Estimated by a model fitted to DFT

Formula; Space group; System; Method; Result
4H-silicon carbide; No. 186; Mg-for-C substitution next to an interstitial Ni atom (Mg(C)–Ni(i)); ML-estimated HSE06; binding energy of the complex for Mg(C) (q = -2) + Ni(i) (q = 0) → (Mg(C)-Ni(i)) (q = -2) (> 0 is attractive) 0.79 eV
ferroelectric orthorhombic hafnia; -; Fe-for-Hf substitution next to an interstitial C atom (Fe(Hf)–C(i)); ML-HSE06; binding energy of the complex for Fe(Hf) (q = -1) + C(i) (q = +4) → (Fe(Hf)-C(i)) (q = +3) (> 0 is attractive) 1.5 eV
CuAu-I ordered InGaAs2; -; Br on As's site next to Te on As's site, an ordered alloy; surrogate HSE06; binding energy of the complex for neutral pair from neutral constituents (> 0 is attractive) -0.43 eV
HfSiO4 (hafnium orthosilicate); No. 141; Cd-for-Si substitution next to a Sc-for-Hf substitution (Cd(Si)–Sc(Hf)); ML-predicted HSE06; binding energy of the complex for Fermi energy at the conduction band edge (> 0 is attractive) -0.65 eV
monoclinic gallium(III) oxide; -; Nb-for-Ga substitution next to an interstitial Li atom (Nb(Ga)–Li(i)); ML-estimated HSE06; binding energy of the complex for neutral pair from neutral constituents (> 0 is attractive) 0.1 eV
hexagonal La2O3; P-3m1; Fe on La's site next to Zr on La's site; ML-estimated HSE06; binding energy of the complex for Fe(La) (q = +1) + Zr(La) (q = +1) → (Fe(La)-Zr(La)) (q = +2) (> 0 is attractive) 0.26 eV
Si (silicon); -; substitutional Sc impurity next to a substitutional vanadium impurity; ML-estimated HSE06; binding energy of the complex for Sc(Si) (q = 0) + vanadium(Si) (q = +1) → (Sc(Si)-vanadium(Si)) (q = +1) (> 0 is attractive) 0.89 eV
ZnSe (zinc(II) selenide); -; Cu-for-Zn substitution next to a Nb-for-Zn substitution (Cu(Zn)–Nb(Zn)); estimated HSE06; binding energy of the complex for Cu(Zn) (q = 0) + Nb(Zn) (q = +1) → (Cu(Zn)-Nb(Zn)) (q = +1) (> 0 is attractive) 0.16 eV